1. Al2SnO5 (Cmc21, no. 36), (010) face: ML-r2SCAN tensile surface stress averaged over directions 0.44 N/m
2. Nb2S3 (P21/m, no. 11), (10-1) face: ML-r2SCAN tensile surface stress averaged over directions 0.70 N/m